Surrogate-model predictions

cubic BAs (space group F-43m), interstitial F next to interstitial H
functional: ML-predicted HSE06 hybrid DFT
binding energy (positive if they attract) (F_i(-1) + H_i(+1) → F_i–H_i(0)): 1.5 eV

zinc blende ZnSe, vacancy-assisted diffusion of substitutional Hf on Zn sites, doubly negative
functional: ML-predicted r2SCAN meta-GGA
migration barrier: 1.72 eV